{"compound": "amorphous Ge37Sb13S40Te10", "method": "ML-HSE06", "remark": "a learned potential made the glass", "estimated E_gap (excl. tail states) [eV]": 1.8}
{"compound": "amorphous Se0.7Si0.24Sb0.06", "method": "ML-HSE06", "remark": "a learned potential made the glass", "estimated E_gap (excl. tail states) [eV]": 2.6}
{"compound": "amorphous Te0.43Se0.23Ge0.18Sb0.1As0.06", "method": "ML-r2SCAN+D3", "remark": "a learned potential made the glass", "estimated E_gap (excl. tail states) [eV]": 1.2}
{"compound": "amorphous Si41Al40Y19 oxynitride with 33% N", "method": "ML-r²SCAN", "remark": "a learned potential made the glass", "estimated band gap including tail states [eV]": 3.5}